CuGaO2(01-12) [R-3m] on KI(100) [Fm-3m]; ML-r²SCAN+rVV10 with HSE06 band edges; valence-band edge of CuGaO2 above that of KI: 0.74 eV
LiH(100) [Fm-3m] on MoTe2(0001) [P63/mmc]; ML-r²SCAN+rVV10 with HSE06 band edges; valence-band edge of LiH above that of MoTe2: -0.10 eV